Surrogate-model predictions

formula, functional, remark, work of separation W_sep [J/m²]
WC-type molybdenum phosphide (101̄0) on a cubic potassium bromide (110) substrate, ML-r²SCAN+rVV10, this method failed a lab check: work of separation, 0.4
zinc-blende zinc telluride (111)B on a hexagonal molybdenum diselenide (0001) substrate, ML-r²SCAN+rVV10, -, 0.23
hexagonal titanium diboride (0001) on a cubic strontium oxide (100) substrate, ML-r²SCAN+rVV10, this method failed a lab check: work of separation, 1.14
tetragonal NbPd₃(112) on a WC-type zirconium monotelluride (101̄1) substrate, ML-r²SCAN+rVV10, -, 2.83
rock-salt indium monotelluride (100) on a hexagonal holmium(101̄1) substrate, ML-r²SCAN+rVV10, -, 2.11
β-Ta₂N(101̄0) on a B2 PrMg(111) substrate, ML-r²SCAN+rVV10, -, 3
orthorhombic dimolybdenum carbide (010) on a tetragonal pentamolybdenum trisilicide (110) substrate, ML-r²SCAN+rVV10, -, 4.34
chromium(110)/V-terminated A15-type trivanadium silicide (001), ML-r²SCAN+rVV10, "this method has passed no lab check, and failed one on pairs that react", 4.15
Pnma Cr3C(001) on P4/nmm HfSiS(001), ML-r²SCAN+rVV10, -, 2.53
δ-NbN(100) on a cubic beryllium sulfide (100) substrate, ML-r²SCAN+rVV10, this method failed a lab check: work of separation, 1.54
P63/mmc Os(0001) on P63/mmc La(0001), ML-r²SCAN+rVV10, -, 3.72
C2/m TiO(201) on Pm-3m KMgF3(100), ML-r²SCAN+rVV10, this method failed a lab check: work of separation, 0.94
tetragonal Nb₃B₂(111) on a β-Ta₂N(112̄1̄) substrate, ML-r²SCAN+rVV10, -, 5.14
Cmcm TiSi2(010) on P-3m1 MgI2(0001), ML-r²SCAN+rVV10, this method failed a lab check: work of separation, 0.51
L12 NbIr₃(100) on a tetragonal barium orthoplumbate (001) substrate, ML-r²SCAN+rVV10, this method failed a lab check: work of separation, 2.28
tetragonal zirconium trialuminide (001) on a cubic LaPd₃(100) substrate, ML-r²SCAN+rVV10, -, 5.02
rhombohedral Ba₂NF(0001) on a hexagonal thallium indium disulfide (0001) substrate, ML-r²SCAN+rVV10, -, 0.39
cubic iron rhodium (100) on a pyrochlore calcium pyrotantalate (100) substrate, ML-r²SCAN+rVV10, this method failed a lab check: work of separation, 1.48
I4/mcm Ba3TiS5(001) on Pm-3m CsBr(100), ML-r²SCAN+rVV10, -, 0.67
cubic ScPt(111) on a 1T-PdTe₂(0001) substrate, ML-r²SCAN+rVV10, -, 2.13
tetragonal niobium arsenide (001) on a chalcopyrite-type CuPN₂(110) substrate, ML-r²SCAN+rVV10, this method failed a lab check: work of separation, 3.48
β-Mn-type Mo₃Al₂C(110) on a bcc chromium(110) substrate, ML-r²SCAN+rVV10, -, 3.67
CuPd(110)/thortveitite-type yttrium disilicate (111), ML-r²SCAN+rVV10, this method failed a lab check: a work of adhesion's change between two substrates, 0.9
yttrium(0001)/Pd-terminated delafossite-type PdCoO₂(0001), ML-r²SCAN+rVV10, "this method has passed no lab check, and failed one on pairs that react", 4.99